- film of largely disordered LaZr on a-HfO2: ML-r²SCAN (remark: a learned potential made the glass) work per unit area to separate the interface without relaxation 3.55 J/m²
- Ba3Li4Cu2Hg9O22 (I41md): ML-r²SCAN εs 14.4
- Ru-Au-Al compound RuAuAl2 (No. 123): ML-r²SCAN enthalpy of formation -0.63 eV per atom
- SnCdYAgTe4 (No. 82), substitutional gallium on the silver site (GaAg): ML-HSE (remark: further charges may be stable) (+/0) CTL above the VBM 0.67 eV
- titanium indium carbide Ti2InC (No. 11): ML-r²SCAN modulus of elasticity in shear 89 GPa
- InAsSe(001) surface (No. 2): ML-r2SCAN+rVV10 surface formation energy 0.18 J/m²
- Cs3AsS4 (Pmn21): ML-r²SCAN εs 6.52
- scandium gallium oxide Sc3Ga5O12 (No. 187): ML-DD-r2SCANH with spin-orbit coupling estimated band gap 5.70 eV
- strontium calcium aluminum silicide Sr2Ca3Al4Si10 (No. 43): ML-r2SCAN+rVV10 bulk modulus K 65 GPa
- Er3Si5–AlGaSb2(110) interface: ML-r²SCAN γ_int 0.22 J/m²
- Rb2NaMnC6N6 (No. 14): ML-r²SCAN average electron effective mass 24.1 m0
- Ta5Si3–β-Ga2O3(100) interface: ML-r²SCAN γ_int 1.14 J/m²
- Ru-Sn compound RuSn3 (No. 204), (310) surface: ML-r²SCAN work function 4.32 eV
- cadmium telluride CdTe (No. 186), cadmium diffusing interstitially, ion charge: 2, path: the easiest: ML-r2SCAN+rVV10 on a learned potential's paths barrier height for migration 0.38 eV
- InP/Ga0.5625In0.4375Sb heterostructure grown on GaSb(001): ML-HSE06 with spin–orbit coupling (remark: this method failed a lab check) valence band lineup (InP measured from In0.4375Ga0.5625Sb) -0.97 eV
- NbAl2V3Cu8P4O31 (P-1): ML-r2SCAN+U estimated band gap 1.81 eV